Learned estimates of DFT results for materials that may not exist (not simulated directly).

orthorhombic CdMgSe₂ (space group Pmc2₁, no. 26), migration of the selenium interstitial, path: the easiest by ML-HSE06 on a learned potential's paths → migration barrier Em 0.4 eV
orthorhombic Ba₃SiS₅ (space group Pnma, no. 62), migration of the sulfur interstitial, path: the easiest by ML-HSE06 on a learned potential's paths → migration barrier Em 0.4 eV
orthorhombic Ni₂MgSiTe₄ (space group Pmn2₁, no. 31), migration of the nickel interstitial, ion charge: 1, path: the easiest by ML-HSE06 on a learned potential's paths → migration barrier Em 0.6 eV
orthorhombic In₂S₃ (space group Pnma, no. 62), migration of the sulfur vacancy, ion charge: -2, path: the easiest by ML-HSE06 on a learned potential's paths → migration barrier Em 0.9 eV